ML estimates for materials that may not exist

Calculations on MgZr3Co4 in R-3m with ML-r²SCAN yield an abs. cross section per particle volume (small sphere in water, 400–700 nm) of 10 μm²/μm³.

Calculations on ZnMgIn4S8 in Cm with ML-r²SCAN+rVV10 and PBEsol+U yield a linear birefringence of 0.04.

Calculations on NbP(101) [I4_1md] deposited on MgO(100) [Fm-3m], lattice match 2 with ML-r²SCAN+rVV10 with HSE06 band edges (remark: this method failed a lab check) yield a hole barrier height of 3.3 eV.

With ML-r²SCAN, we obtain for Sr2Si2Hg4O13 in P4_2/nmc a c_v at 298 K of 0.32 kJ/(kg K).

With ML-r²SCAN, we obtain for AgMnO4 in Pnma a summed IR intensity ΣI_IR of 2382 km/mol.

Calculations on BaCa4La2HfSe10 in C2/c with ML-r²SCAN+rVV10 yield an average phonon frequency of 132 cm⁻¹.

With ML-r²SCAN+rVV10, we obtain for Cmcm TiSi2(001) on Fm-3m Cu(100), fit 4 a ΔΦ (TiSi2 relative to Cu) of -0.1 eV.

With ML-r²SCAN+rVV10 with HSE06 band edges, we obtain for Fm-3m SrTe(100) on Pna21 ZnGeN2(010) a band offset CBM(SrTe) − CBM(ZnGeN2) of 0.0 eV.

Calculations on RbKCaCl4 in I4mm with ML-r²SCAN+rVV10 shifted to the HSE06 gap yield a 589 nm absorption coefficient due to k-conserving transitions of 0 per μm.

With ML-r²SCAN, we obtain for LuScAl2O6 in Pmn2_1 (calculated at 300 K) a lattice thermal conductivity (k_L) of 8 W m⁻¹ K⁻¹.

Calculations on Fe4AlAg3 in Im-3m with ML-PBEsol yield a modulus of elasticity of 115 GPa.

With ML-r²SCAN, we obtain for Tb2MgGe2H in P4/mbm a minimum plasma frequency of 2.2 eV.